# A fitted model's guesses for known or invented materials (not simulated directly)

Dy2Al4Ni7Rh6 (Cmcm) by ML-r2SCAN => mean phonon frequency 193 cm-1
Cs2GeSi4 (Pnma) by ML-r2SCAN + SOC => valence spin splitting 0.00 meV